compound, space group, method, result
Ba8Pt3Cu, R-3m, ML-r2SCAN+rVV10, plasma frequency 2.38 eV
HfRu2, P63/mmc, ML-DFT-r2SCAN, plasma frequency 3.03 eV
Sr8La3Zn12GePt11, Amm2, ML-DFT-r2SCAN, plasma frequency 2.76 eV
Ge2AsS2, C2/m, ML-DFT-r2SCAN, plasma frequency 2.59 eV
La3Au4Ga2, C2/m, ML-DFT-r2SCAN, plasma frequency 3.44 eV
Pb4SiBi, Pmma, ML-DFT-r2SCAN, plasma frequency 4.59 eV
Fe2Co3Pt4, C2/m, ML-DFT-r2SCAN, plasma frequency 5.18 eV
SrNi6Ga4, P-6m2, ML-DFT-r2SCAN, plasma frequency 3.48 eV
SrInBi, Pnma, ML-r2SCAN+rVV10, plasma frequency 1.46 eV
MnZrSe4, C2/m, ML-r2SCAN+rVV10, plasma frequency 1.74 eV
LiTa3Si6N12, P63/mcm, ML-DFT-r2SCAN, plasma frequency 2.13 eV
In5Rh4Pt, P4/mmm, ML-DFT-r2SCAN, plasma frequency 4.95 eV
CaCu3Al5, Cmcm, ML-DFT-r2SCAN, plasma frequency 4.64 eV
Y2Ag2P3, C2/m, ML-DFT-r2SCAN, plasma frequency 0.87 eV
W4NbH6, Cmmm, ML-DFT-r2SCAN, plasma frequency 5.29 eV
Hf3Ru2Fe9, Pm-3, ML-DFT-r2SCAN, plasma frequency 2.68 eV
Mo3Co3C, Fd-3m, ML-DFT-r2SCAN, plasma frequency 2.32 eV
CrNiRuAl, F-43m, ML-DFT-r2SCAN, plasma frequency 2.18 eV
Cu2GaSe2S, Cc, ML-DFT-r2SCAN, plasma frequency 2.63 eV
Lu2Os3Al, P63/mmc, ML-DFT-r2SCAN, plasma frequency 3.25 eV
Ni6Mg5Pt, Immm, ML-DFT-r2SCAN, plasma frequency 4.41 eV
Fe2Ni9Sn, I213, ML-DFT-r2SCAN, plasma frequency 3.97 eV
Si14Ir7RuPt24Se2, P4/nmm, ML-DFT-r2SCAN, plasma frequency 2.93 eV
AuNb3, Immm, ML-DFT-r2SCAN, plasma frequency 5.29 eV
Ti7In3PdN9, C2/m, "ML-r2SCAN, from the Fermi surface", mean plasma frequency 2.96 eV
Mg6CrPd, I4/mmm, ML-DFT-r2SCAN, plasma frequency 5.13 eV
Nb11WB12, Pm, ML-DFT-r2SCAN, plasma frequency 4.36 eV
Ag2AuZn6, C2/m, ML-DFT-r2SCAN, plasma frequency 7.66 eV
Y2PdZn16, R3m, ML-DFT-r2SCAN, plasma frequency 3.86 eV
HgSb4Te7, P-3m1, ML-DFT-r2SCAN, plasma frequency 0.87 eV
Ba8CuAu2, C2/m, ML-DFT-r2SCAN, plasma frequency 1.66 eV
Pt4Al3Ga, I4/mmm, ML-DFT-r2SCAN, plasma frequency 6.59 eV